Estimates, from a fitted model

# ML-estimated formation enthalpy [eV/at.]; ML-estimated thermal conductivity [W m⁻¹ K⁻¹]; ML-estimated coefficient of linear thermal expansion [×10⁻⁶ K⁻¹]; ML-estimated characteristic Debye temperature [K]; ML-estimated shear modulus μ [GPa]
Mn₂.₄Cr₀.₆N₁.₉₅: -0.52 14.7 13 514 100
thallic bromide (TlBr₃): -0.58 0.433 35 104 5.7
LaO2: -3.27 6.0 13 412 61
scandium(III) iodide (ScI₃): -1.40 1.24 25 134 9
Li₂Rh: -0.17 69 21 337 27
FeS₁.₀₆₄Te₀.₂₆₆ (C2/m): -0.50 3.19 22 265 22
V4C6O13: -1.69 5.3 12 464 36
Ni₉.₂₃Ti₃.₇₇: -0.40 22.5 11 446 79
MoSn₂: -0.05 6.6 13 307 66
Al3Ge (P63/mmc): -0.06 63 19 364 30
CuO₇SeTm₂: -2.39 2.72 6.8 387 52
CaMg(TeO3)2: -2.07 1.74 14 336 32
Br₂Gd₂O₄W: -2.79 2.21 12 252 34
aluminium monoselenide (AlSe): -0.98 14.3 10 243 18
Co₄Lu₂RbZn₁₃: -0.21 19.3 17 282 40
GdLa₃O₆: -3.75 2.49 11 356 51
Nb₂Te₅: -0.45 4.28 13 189 25
NiPd5: -0.02 74 13 296 55
NaSb₂: -0.26 1.50 24 175 11
MnSe₃Te₄: -0.18 1.18 23 165 15
FeMn (Pm3̄m): -0.02 30.5 12 454 80
V3Al2N: -0.67 8.1 9 584 110
Cd₂Cl₈PdRb₂: -1.47 0.70 28 168 9
Zn₂.₄₃ZrCo₀.₅₇ (Pm3̄m): -0.36 21.6 14 350 57
Cu₃Se₄: -0.15 6.4 14 214 18
H₆NaRb₂Sc: -0.41 2.15 25 339 18
NaZn₂: -0.06 49.0 34 258 18
Mn₂Nb₆O₂₅Sr₆: -3.00 1.51 9 448 64
Cl₁₅Er₃IrRb₂: -2.06 0.77 25 153 8
HfIn2N10O30: -0.65 1.67 25 249 10
Rb3Cu7: 0.11 53 28 172 11
O₄PRb₂: -2.55 1.11 30 268 15